Values estimated by a neural network:

Calculations on the LaPt₂/Ga₂AsP(110) metal-semiconductor junction with ML-DFT (r2SCAN) yield an interfacial energy per unit area (γ_int) of 0.3 J/m².
Calculations on the HfAl₃/ZnO(0001̄) metal-semiconductor junction with ML-DFT (r2SCAN) yield an interfacial energy per unit area (γ_int) of -3.7 J/m².
With ML-DFT (r2SCAN), we obtain for LaB6 on ZnS(001) an interfacial energy per unit area (γ_int) of 0.5 J/m².
Calculations on the ScGe/GaP(001) metal-semiconductor junction with ML-DFT (r2SCAN) yield an interfacial energy per unit area (γ_int) of -0.2 J/m².
With ML-DFT (r2SCAN), we obtain for the HfPd₃/GaN(0001̄) metal-semiconductor junction an interfacial energy per unit area (γ_int) of 1.7 J/m².
Calculations on Sc on CdTe(001) with ML-DFT (r2SCAN) yield an interfacial energy per unit area (γ_int) of -1.2 J/m².
With ML-DFT (r2SCAN), we obtain for the ZrZn/AlN(0001) metal-semiconductor junction an interfacial energy per unit area (γ_int) of 1.9 J/m².
With ML-DFT (r2SCAN), we obtain for the WB/AlGaN₂(0001) metal-semiconductor junction an interfacial energy per unit area (γ_int) of 2.0 J/m².
Calculations on YGa on InAlAs2(110) with ML-DFT (r2SCAN) yield an interfacial energy per unit area (γ_int) of -0.7 J/m².
Calculations on WC on ZnSe(001) with ML-DFT (r2SCAN) yield an interfacial energy per unit area (γ_int) of 2.6 J/m².
Calculations on the Pt₃In/AlSb(001) metal-semiconductor junction with ML-DFT (r2SCAN) yield an interfacial energy per unit area (γ_int) of -0.8 J/m².
With ML-DFT (r2SCAN), we obtain for the Pd₅In₃/Si(110) metal-semiconductor junction an interfacial energy per unit area (γ_int) of 0.3 J/m².
Calculations on the BaSi/InGaAs₂(110) metal-semiconductor junction with ML-DFT (r2SCAN) yield an interfacial energy per unit area (γ_int) of -0.7 J/m².
Calculations on Ti2Pd on AlGaSb2(110) with ML-DFT (r2SCAN) yield an interfacial energy per unit area (γ_int) of 0.4 J/m².
With ML-DFT (r2SCAN), we obtain for ZrIr3 on 6H-SiC(0001) an interfacial energy per unit area (γ_int) of 1.3 J/m².
Calculations on the ErPt₂/H-terminated diamond(001) metal-semiconductor junction with ML-DFT (r2SCAN) yield an interfacial energy per unit area (γ_int) of 1.7 J/m².